Machine-learning estimates, not calculations

Within ML-r²SCAN+rVV10, CoPt(100) (P4/mmm) on a Na2O(111) (Fm-3m) substrate (remark: this method failed a lab check: work of separation) is found to have an ideal work of separation of 0.76 J/m2. Within ML-r²SCAN+rVV10, Ta3AlC2(0001) (P6_3/mmc) on a ThNi2(0001) (P6/mmm) substrate is found to have an ideal work of separation of 5.03 J/m2. VTc(110) (Pm-3m) on a GeO2(100) (P4_2/mnm) substrate was studied in ML-r²SCAN+rVV10 (remark: this method failed a lab check: work of separation), where its ideal work of separation equals 3.7 J/m2. Within ML-r²SCAN+rVV10, I-43m Pd16S7(110) on P4/mbm Nb3Si2(111) is found to have an ideal work of separation of 3.79 J/m2. Within ML-r²SCAN+rVV10, BaPd(010) (Cmcm) on a TaO2(110) (P4_2/mnm) substrate is found to have an ideal work of separation of 1.28 J/m2. SrTl(110) (Pm-3m) on an YCuO2(11-20) (P6_3/mmc) substrate was studied in ML-r²SCAN+rVV10 (remark: this method failed a lab check: work of separation), where its ideal work of separation equals 0.98 J/m2. Within ML-r²SCAN+rVV10, P-4m2 Si3Ge(110) [diamond structure (100)] on Fm-3m KF(100) is found to have an ideal work of separation of 0.43 J/m2. LiTl(110) (Pm-3m) on a RhSi(110) (P2_13) substrate was studied in ML-r²SCAN+rVV10, where its ideal work of separation equals 1.79 J/m2. Within ML-r²SCAN+rVV10, AgInTe2(110) (I-42d) on a CsH(110) (Fm-3m) substrate is found to have an ideal work of separation of 0.92 J/m2. AgScO2(0001) (R-3m) on a ScPO4(100) (I4_1/amd) substrate was studied in ML-r²SCAN+rVV10, where its ideal work of separation equals 0.69 J/m2. TbAs(100) (Fm-3m) on a Co(0001) (P6_3/mmc) substrate was studied in ML-r²SCAN+rVV10, where its ideal work of separation equals 2.43 J/m2. Within ML-r²SCAN+rVV10, Pt2Si(101) (I4/mmm) on a Pb(111) (Fm-3m) substrate is found to have an ideal work of separation of 1.92 J/m2. Within ML-r²SCAN+rVV10, Sr2Nb5O9(001) (P4/mmm) on a Co2FeAl(110) (Fm-3m) substrate is found to have an ideal work of separation of 1.79 J/m2. InSe(0001) (P6_3/mmc) on a CrI3(0001) (R-3) substrate was studied in ML-r²SCAN+rVV10, where its ideal work of separation equals 0.26 J/m2. V8N(110) (P4_2/mnm) on an Ag(100) (Fm-3m) substrate was studied in ML-r²SCAN+rVV10, where its ideal work of separation equals 3.03 J/m2. Within ML-r²SCAN+rVV10, Pd2Si(11-21) (P-62m) on a MoO2(100) (P2_1/c) substrate is found to have an ideal work of separation of 1.77 J/m2. the CuZn(110)–TiN(001) interface was studied in ML-r²SCAN+rVV10 (remark: this method has passed no lab check, and failed one on pairs that react), where its ideal work of separation equals 1.65 J/m2. Within ML-r²SCAN+rVV10, Mo2N(001) (I4_1/amd) on a Ba2Nb5O9(001) (P4/mmm) substrate is found to have an ideal work of separation of 3 J/m2. Within ML-r²SCAN+rVV10, Rh(111) on CeO2(111) (fluorite structure) (remark: this method failed a lab check: a work of adhesion's change between two substrates) is found to have an ideal work of separation of 1.68 J/m2. Mo5Si3(100) (I4/mcm) on a Li(100) (Im-3m) substrate was studied in ML-r²SCAN+rVV10, where its ideal work of separation equals 2.35 J/m2. P-6m2 WC(10-11) on P6/mmm BaAg5(0001) was studied in ML-r²SCAN+rVV10, where its ideal work of separation equals 2.39 J/m2. Within ML-r²SCAN+rVV10, Fd-3m HfMo2(110) on Fm-3m HgF2(110) (remark: this method failed a lab check: work of separation) is found to have an ideal work of separation of 4.97 J/m2. Within ML-r²SCAN+rVV10, LaOF(100) (P4/nmm) on a SrMoO4(001) (I4_1/a) substrate is found to have an ideal work of separation of 0.62 J/m2. RuO2(110) (P4_2/mnm) on an InTaO4(11-1) (P2/c) substrate was studied in ML-r²SCAN+rVV10 (remark: this method failed a lab check: work of separation), where its ideal work of separation equals 0.79 J/m2. Within ML-r²SCAN+rVV10, I-42d SiO2(110) on Fm-3m CsF(110) is found to have an ideal work of separation of 0.63 J/m2. RbTmS2(10-11) (R-3m) on an AlGaN2(010) (Pmc2_1) [wurtzite (10-10)] substrate was studied in ML-r²SCAN+rVV10, where its ideal work of separation equals 0.84 J/m2. Within ML-r²SCAN+rVV10, Rh(100) (Fm-3m) on a LaZn5(11-21) (P6/mmm) substrate is found to have an ideal work of separation of 4.21 J/m2. MnPt(101) (P4/mmm) on a LuPO4(110) (I4_1/amd) substrate was studied in ML-r²SCAN+rVV10 (remark: this method failed a lab check: work of separation), where its ideal work of separation equals 0.93 J/m2. C2/m Ni3Sn4(100) on Pm-3m Pd3Sn(100) was studied in ML-r²SCAN+rVV10, where its ideal work of separation equals 3.27 J/m2. RuO2(110) (P4_2/mnm) on a SiC(110) (F-43m) substrate was studied in ML-r²SCAN+rVV10 (remark: this method failed a lab check: work of separation), where its ideal work of separation equals 3.4 J/m2. TmMg(100) (Pm-3m) on a LaBO3(101) (Pnma) substrate was studied in ML-r²SCAN+rVV10 (remark: this method failed a lab check: work of separation), where its ideal work of separation equals 1.65 J/m2. CaZnF4(112) (I4_1/a) on a LaVO4(001) (P2_1/c) substrate was studied in ML-r²SCAN+rVV10, where its ideal work of separation equals 1.21 J/m2.